# Machine-learning estimates for real and hypothetical materials (not simulated directly)

ZrRu on BP(001)
functional: ML-r2SCAN meta-GGA
interface energy: 1.0 J/m²

AgCd2GaTe4 in Pmn21, temperature: 300
functional: ML-r²SCAN+rVV10
mean lattice thermal conductivity with one isotope of each element at 300 K by the Boltzmann equation in r2SCAN: 1.6 W/(m K)

amorphous SiO$_2$–HfO$_2$ dielectric stack incorporating a layer of Po–Ta–O with cation fractions of 50% Po and 50% Ta
functional: ML-r2SCAN meta-GGA
remark: a learned potential made the glass; this method failed a lab check; the HfO2 is largely crystalline
threshold shift: -0.80 V

C6H16Cl2Ge2 in P21/c
functional: ML-r²SCAN+rVV10
hole mass: 5 m_e

Hg$_{0.25}$Zn$_{0.4375}$Mg$_{0.3125}$S$_{0.0625}$Se$_{0.5625}$Te$_{0.375}$/In$_{0.125}$Al$_{0.75}$Ga$_{0.125}$As$_{0.875}$P$_{0.125}$ heterojunction, strained to InP (001)
functional: ML-HSE06 + SOC
remark: this method failed a lab check
hole barrier from the first layer into the second: -0.1 eV

LiHf3N4 in Cmmm, neutral N vacancy, N-rich
functional: ML-r2SCAN meta-GGA
formation energy: 4.3 eV

CdBe$_3$Se$_4$ in I-42m, tetragonal, arsenic on the selenium site
functional: an ML model of the study of a defect (r²SCAN+rVV10, against HSE06's band edges, with one trapped carrier's self-interaction removed)
remark: further charges may be stable
defect's formation energy in mid-gap, under the growth that favours it: 0.4 eV

In$_3$SbTeS$_9$ in I-42m, tetragonal
functional: ML-r²SCAN+rVV10
mean lattice thermal conductivity with one isotope of each element at 300 K by the Boltzmann equation in r2SCAN: 0.8 W/(m K)